Predictions of a model fitted to DFT for known or invented materials (not calculations)

Within ML-DD-RSH-CAM, Ga on Y's site in BaYF5 [C2/c] (remark: further charges may be stable) is found to have an E(0/-) - E_VBM of 8.88 eV.

Interstitial Y in YNbO4 [I41/a] was studied in ML-r2SCAN with HSE06 band edges (remark: further charges may be stable), where its E(0/-) - E_VBM equals 4.73 eV.

Within ML-r2SCAN with HSE06 band edges, an Ag self-interstitial (Ag_i) in Sc-Ag-Sn compound ScAgSn [F-43m] (remark: further charges may be stable) is found to have an E(0/-) - E_VBM of 0.19 eV.

Within ML-r2SCAN with HSE06 band edges, N on O's site in LaInO3 [Pnma] (remark: further charges may be stable) is found to have an E(0/-) - E_VBM of 1.94 eV.

A Zr atom occupying a Lu lattice site (Zr_Lu) in LuMgAlSe4 (lutetium magnesium aluminum selenide) [Imma] was studied in ML-r2SCAN+rVV10 with HSE06 band edges (remark: further charges may be stable), where its E(0/-) - E_VBM equals 1.90 eV.

A Si atom occupying an Al lattice site (Si_Al) in Ba2CaAl2As4 (barium calcium aluminum arsenide) [C2/m] was studied in ML-r2SCAN+rVV10 with HSE06 band edges (remark: further charges may be stable), where its E(0/-) - E_VBM equals 0.84 eV.

Within ML-r2SCAN with HSE06 band edges, a Mg atom occupying an Y lattice site (Mg_Y) in KY3F10 (potassium yttrium fluoride) [Fm-3m] (remark: further charges may be stable) is found to have an E(0/-) - E_VBM of 2.99 eV.

Within ML-hybrid DFT (HSE06), a N atom occupying a Se lattice site (N_Se) in CsSnSe3 (cesium tin selenide) [P-1] (remark: further charges may be stable) is found to have an E(0/-) - E_VBM of 1.50 eV.

Within ML-hybrid DFT (HSE06), a Cr atom occupying a Sc lattice site (Cr_Sc) in BiScO4 (bismuth scandium oxide) [Cmmm] (remark: further charges may be stable) is found to have an E(0/-) - E_VBM of 2.07 eV.

A Sr self-interstitial (Sr_i) in TaYCaSrO6 [P-1] was studied in ML-hybrid DFT (HSE06) (remark: further charges may be stable), where its E(0/-) - E_VBM equals 5.09 eV.

Within ML-hybrid DFT (HSE06), Ag vacancy in Ag2CaSiTeSe3 [Cm] (remark: further charges may be stable) is found to have an E(0/-) - E_VBM of 0.06 eV.

Within ML-DD-RSH-CAM, the Ba vacancy (V_Ba) in MgZn2BaGe2O8 [P-3] (remark: further charges may be stable) is found to have an E(0/-) - E_VBM of 2.25 eV.

A Ni atom occupying a Ge lattice site (Ni_Ge) in GeSeS [P21/c] was studied in ML-hybrid DFT (HSE06) (remark: further charges may be stable), where its E(0/-) - E_VBM equals 0.80 eV.

Within ML-hybrid DFT (HSE06), a Mg atom occupying a Lu lattice site (Mg_Lu) in lutetium sesquitelluride (Lu2Te3) [R-3m] (remark: further charges may be stable) is found to have an E(0/-) - E_VBM of 0.02 eV.

Within ML-hybrid DFT (HSE06), Se vacancy in CsGa(SeO4)2 [R-3] (remark: further charges may be stable) is found to have an E(0/-) - E_VBM of 3.65 eV.

The Mo vacancy (V_Mo) in MoBiS3 (molybdenum bismuth sulfide) [R-3] was studied in ML-hybrid DFT (HSE06) (remark: further charges may be stable), where its E(0/-) - E_VBM equals 0.23 eV.

A N atom occupying an O lattice site (N_O) in AgAsTeO6 [P-31c] was studied in ML-hybrid DFT (HSE06) (remark: further charges may be stable), where its E(0/-) - E_VBM equals 1.07 eV.

Within ML-hybrid DFT (HSE06), F vacancy in CoF(AsF4) [P212121] (remark: further charges may be stable) is found to have an E(0/-) - E_VBM of 3.72 eV.

Within ML-hybrid DFT (HSE06), the In vacancy (V_In) in InLu2N3 (indium lutetium nitride) [Cmc21] (remark: further charges may be stable) is found to have an E(0/-) - E_VBM of 1.25 eV.

Within ML-r2SCAN+rVV10 with HSE06 band edges, a B atom occupying a Ge lattice site (B_Ge) in germanium(IV) selenide (GeSe2) [P21/c] (remark: further charges may be stable) is found to have an E(0/-) - E_VBM of 0.81 eV.

A Cl atom occupying an O lattice site (Cl_O) in WO8P2 [C2/m] was studied in ML-r2SCAN+rVV10 with HSE06 band edges (remark: further charges may be stable), where its E(0/-) - E_VBM equals 3.68 eV.

Sb on Se's site in BaB2Se4 [Cc] was studied in ML-r2SCAN+rVV10 with HSE06 band edges (remark: further charges may be stable), where its E(0/-) - E_VBM equals 1.48 eV.

Within ML-hybrid DFT (HSE06), a Cr atom occupying a Mo lattice site (Cr_Mo) in orthorhombic aluminium molybdate (remark: further charges may be stable) is found to have an E(0/-) - E_VBM of 3.24 eV.

Cu vacancy in CuAl3As2Te2 [P-4m2] was studied in ML-hybrid DFT (HSE06) (remark: further charges may be stable), where its E(0/-) - E_VBM equals 0.08 eV.

Within ML-r2SCAN with HSE06 band edges, an Y atom occupying a Ba lattice site (Y_Ba) in barium difluoride (BaF2) [Pnma] (remark: further charges may be stable) is found to have an E(0/-) - E_VBM of 8.62 eV.

Within ML-r2SCAN with HSE06 band edges, Ag on Ga's site in AgGaTe2 [Pna21] (remark: further charges may be stable) is found to have an E(0/-) - E_VBM of 0.11 eV.

Antisite As on the S sublattice (As_S) in InZnAsS [R3m] was studied in ML-r2SCAN with HSE06 band edges (remark: further charges may be stable), where its E(0/-) - E_VBM equals 0.00 eV.

An O self-interstitial (O_i) in barium cuprate (BaCuO2) [Pna21] was studied in ML-r2SCAN with HSE06 band edges (remark: further charges may be stable), where its E(0/-) - E_VBM equals 1.24 eV.

Within ML-r2SCAN with HSE06 band edges, O vacancy in Cu2As2O7 [C2/m] (remark: further charges may be stable) is found to have an E(0/-) - E_VBM of 2.83 eV.

Li vacancy in LiGeB3 [Pa-3] was studied in ML-hybrid DFT (HSE06) (remark: further charges may be stable), where its E(0/-) - E_VBM equals 0.18 eV.

Al on Ge's site in ZnAlGeN3 [I-42d] was studied in ML-hybrid DFT (HSE06) (remark: further charges may be stable), where its E(0/-) - E_VBM equals 0.47 eV.

A Se atom occupying a N lattice site (Se_N) in C13H18N2OS [Cc] was studied in ML-hybrid DFT (HSE06) (remark: further charges may be stable), where its E(0/-) - E_VBM equals 3.35 eV.